1. RhCoFe2N in P4/mmm: ML-DFT (r2SCAN) second-order elastic constant C44 78.3 GPa
2. Al3La4O4Se4 in I-42m: ML-DFT (r2SCAN) second-order elastic constant C44 32.0 GPa
3. KZnCu3F9 in I422: ML-DFT (r2SCAN) second-order elastic constant C44 25.7 GPa
4. InCu2Al in P63/mmc: ML-DFT (r2SCAN) second-order elastic constant C44 52.0 GPa
5. Au5LaSr4 in P4/mmm: ML-DFT (r2SCAN) second-order elastic constant C44 19.9 GPa
6. Gd3GaS6 in Cmc21: ML-DFT (r2SCAN) second-order elastic constant C44 25.3 GPa
7. ZnY5Te6 in C2/m: ML-r2SCAN+rVV10 second-order elastic constant C44 38.6 GPa
8. NaCsSi2O5 in Pna21: ML-DFT (r2SCAN) second-order elastic constant C44 21.0 GPa